{"formula": "ClO₃SeTm", "sg": "#62", "xc": "ML-r2SCAN", "vibrational Helmholtz energy A_vib at 1000 K [meV atom⁻¹]": -292}
{"formula": "AgAl₄Ca₂Pd₃", "sg": "#115", "xc": "ML-r2SCAN", "absorption cross section per unit volume of a small sphere in water from 700 to 1350 nm [μm²/μm³]": 3.0}
{"formula": "BiMn₆Te₈", "sg": "#225", "xc": "ML-r2SCAN", "magnetisation μ0M [T]": 0.75}
{"formula": "CoFeSiTi₂", "sg": "#12", "xc": "ML-r2SCAN", "lowest energy among non-FM spin configurations, referenced to FM [meV per magnetic atom]": -1}